Values estimated by a neural network for possibly hypothetical materials (not calculations):

crystal  symmetry  system  functional  remark  result
BeTiHf$_{3}$Y$_{3}$N$_{5}$  Pm-3m, #221  -  ML-DFT-r2SCAN  without LO-TO splitting  top optical phonon 615 cm⁻¹
NbYSrB$_{10}$  P-6, #174  -  ML-DFT-r2SCAN  -  plasma energy in r2SCAN 2.74 eV
BaNiMnO$_{9}$S$_{2}$  Pnma, #62  -  ML-r²SCAN+U  -  hole mass 11.4 m_e
ZnPt$_{2}$Zr$_{2}$As  I-42d, #122  -  ML-DFT-r2SCAN  without LO-TO splitting  top optical phonon 222 cm⁻¹
Fe$_{4}$MnBaP$_{13}$ (1 1 1)  Pbca, #61  -  ML-DFT-r2SCAN  -  surface energy 1.35 J/m²
K2S3O6  Pnma  S on K's site, in the growth that favours it most  ML-r²SCAN with HSE06 band edges  further charges may be stable  formation energy with Fermi level in mid gap 2.36 eV
GeSiS  P-1, #2  -  ML-r²SCAN+rVV10 and PBEsol+U  -  static permittivity 10.9
Ir$_{3}$Ni$_{2}$Co$_{4}$ (0 1 0)  C2/m, #12  -  ML-DFT-r2SCAN  -  work function 4.88 eV
Zn$_{5}$O$_{4}$S (0 2 3)  Cmc2$_{1}$, #36  -  ML-DFT-r2SCAN  -  surface energy 0.86 J/m²
Li6Pr2Fe2Se2O7  I4/m  -  ML-DFT-r2SCAN  -  electronic permittivity 4.90
Sr$_{2}$H$_{8}$C$_{3}$BrCl$_{5}$  Cm, #8  -  ML-DFT-r2SCAN  -  hole mass 5.4 m_e
Pb$_{2}$SiTiO$_{6}$  R3, #146  -  ML-DFT-HSE06  -  predicted band gap 3.52 eV